Surrogate-model predictions

* monoclinic HfO2 [P21/c], complex of a single Ti atom replacing Hf and Li at a site normally held by Hf at nearest-neighbour separation: ML-HSE06 neutral-state association energy 0.33 eV
* 4H-SiC, N at an interstitial site next to an extra Li atom between lattice sites: ML-HSE06 (remark: shallow levels aren't counted) position of the +1/0 level above the VBM 1.08 eV